Estimated by a model fitted to DFT

| formula | functional | remark | work of separation [J/m²] |
|---|---|---|---|
| Bi<sub>2</sub>MgO<sub>6</sub>(110) [P4<sub>2</sub>/mnm] on a VFeSb(110) [F-43m] substrate | ML-r2SCAN+rVV10 | - | 4.57 |
| Fm-3m TaC(100) on R-3m HgIn(11-20) | ML-r2SCAN+rVV10 | - | 1.16 |
| Fe<sub>3</sub>Al<sub>2</sub>Si<sub>4</sub>(010) [Cmcm] on a RbH(110) [Fm-3m] substrate | ML-r2SCAN+rVV10 | this method failed a lab check: work of separation | 0.94 |
| MoGe<sub>2</sub>(001) [Pnma] on a CoSi(111) [P2<sub>1</sub>3] substrate | ML-r2SCAN+rVV10 | - | 4.03 |
| Cr<sub>3</sub>C<sub>2</sub>(001) [Pnma] on a Ru<sub>5</sub>Si<sub>3</sub>(010) [Pbam] substrate | ML-r2SCAN+rVV10 | - | 5.17 |
| AgMg(110) on OsB2(110) (ruthenium diboride structure) | ML-r2SCAN+rVV10 | this method has passed no lab check, and failed one on pairs that react | 2.72 |
| Pnma TiSi(110) on Fm-3m BaTe(100) | ML-r2SCAN+rVV10 | this method failed a lab check: work of separation | 0.93 |
| MgAl<sub>2</sub>Se<sub>4</sub>(0001) [R-3m] on a Gd<sub>3</sub>BiO<sub>3</sub>(20-1) [C2/m] substrate | ML-r2SCAN+rVV10 | - | 0.67 |
| Ru(0001) coating on ReB<sub>2</sub>(11−20) (rhenium diboride structure) | ML-r2SCAN+rVV10 | this method has passed no lab check, and failed one on pairs that react | 5.46 |
| Ca(001) coating on WSi<sub>2</sub>(001) (molybdenum disilicide structure) | ML-r2SCAN+rVV10 | this method has passed no lab check, and failed one on pairs that react | 2.63 |
| Fm-3m VN(100) on P6/mmm LaGa2(0001) | ML-r2SCAN+rVV10 | - | 1.93 |
| In(101) [I4/mmm] on a PdTe(10-10) [P6<sub>3</sub>/mmc] substrate | ML-r2SCAN+rVV10 | - | 1.1 |
| Ru<sub>4</sub>Si<sub>3</sub>(001) [Pnma] on a Cu(100) [Fm-3m] substrate | ML-r2SCAN+rVV10 | - | 3.48 |
| Fm-3m TbN(100) on Pca21 CoAsS(100) | ML-r2SCAN+rVV10 | - | 1.17 |
| ZrTe<sub>3</sub>(001) [P2<sub>1</sub>/m] on a CaNb<sub>2</sub>O<sub>4</sub>(100) [Pbcm] substrate | ML-r2SCAN+rVV10 | this method failed a lab check: work of separation | 1.16 |
| NbRu(101) [P4/mmm] on a LaZn<sub>5</sub>(11-21) [P6/mmm] substrate | ML-r2SCAN+rVV10 | - | 3.22 |
| ZrB<sub>12</sub>(111) [Fm-3m] on a MoO<sub>3</sub>(100) [Pnma] substrate | ML-r2SCAN+rVV10 | this method failed a lab check: work of separation | 1.73 |
| Dy(10-10) [P6<sub>3</sub>/mmc] on a Cr<sub>3</sub>Si(100) [Pm-3n] substrate | ML-r2SCAN+rVV10 | - | 3.48 |
| NdSb(100) [Fm-3m] on a Si<sub>3</sub>N<sub>4</sub>(11-20) [P6<sub>3</sub>/m] substrate | ML-r2SCAN+rVV10 | this method failed a lab check: work of separation | 1.82 |
| V<sub>2</sub>AlC(0001) [P6<sub>3</sub>/mmc] on a ZrO<sub>2</sub>(100) [Pca2<sub>1</sub>] substrate | ML-r2SCAN+rVV10 | this method failed a lab check: work of separation | 2.77 |
| CaTi<sub>2</sub>O<sub>4</sub>(001) [Cmcm] on a CaO(100) [Fm-3m] substrate | ML-r2SCAN+rVV10 | this method failed a lab check: work of separation | 0.93 |
| SrTl(111) [Pm-3m] on a LiH(100) [Fm-3m] substrate | ML-r2SCAN+rVV10 | this method failed a lab check: work of separation | 0.38 |
| Mo<sub>5</sub>Si<sub>3</sub>(110) [I4/mcm] on a Si<sub>3</sub>Ge(112) [P-4m2] [diamond structure (110)] substrate | ML-r2SCAN+rVV10 | this method failed a lab check: work of separation | 3.16 |
| Na(110) coating on Al<sub>2</sub>SiO<sub>5</sub>(101) (andalusite structure) | ML-r2SCAN+rVV10 | this method failed a lab check: a work of adhesion's change between two substrates | 0.86 |
| HgPo(100) [Fm-3m] on a BaSnO<sub>3</sub>(100) [Pm-3m] substrate | ML-r2SCAN+rVV10 | this method failed a lab check: work of separation | 0.67 |
| P-3m1 SiTe2(0001) on Pmc21 ScAlN2(110) [wurtzite (10-10)] | ML-r2SCAN+rVV10 | this method failed a lab check: work of separation | 0.66 |
| P4/mmm FePt(001) on I4/mmm Pt2Si(101) | ML-r2SCAN+rVV10 | - | 3.48 |
| ZrSiS(001) [P4/nmm] on a TbMg(100) [Pm-3m] substrate | ML-r2SCAN+rVV10 | - | 2.02 |
| P63/mcm Zr5Al3C(10-11) on P63/mmc Lu(10-11) | ML-r2SCAN+rVV10 | - | 3.09 |
| TaIr<sub>3</sub>(110) [Pm-3m] on a Hf(10-11) [P6<sub>3</sub>/mmc] substrate | ML-r2SCAN+rVV10 | - | 6.06 |
| RuS<sub>2</sub>(100) [Pa-3] on a Bi<sub>2</sub>MoO<sub>6</sub>(100) [Pca2<sub>1</sub>] substrate | ML-r2SCAN+rVV10 | - | 0.81 |
| Cmcm YGe(111) on P4/mmm TiAlN2(001) [rock salt (100)] | ML-r2SCAN+rVV10 | - | 1.61 |